Calculated results with some random noise added

- β-Ga2O3, F on the O sublattice with Li on the Ga sublattice as its nearest neighbour: approximate HSE06 charge transition level (0/-1) below the conduction band minimum 2.98 eV